# Predictions of a model fitted to DFT for possibly hypothetical materials (not calculations)

crystal  functional  remark  density [g/cm³]
amorphous (SiO2)0.591(GeO2)0.301(ZnO)0.073(Ta2O5)0.036  ML-r2SCAN+rVV10  a learned potential made the glass  3.17
amorphous B0.75Al0.25O0.75N0.5  ML-r2SCAN+rVV10  a learned potential made the glass  2.26
amorphous HfO2–ZrO2–GeO2 (54 mol% HfO2, 33 mol% ZrO2, 13 mol% GeO2)  ML-r2SCAN+rVV10  a learned potential made the glass  7.51
amorphous Ge29Sb42S29  ML-r2SCAN+rVV10  a learned potential made the glass  4.89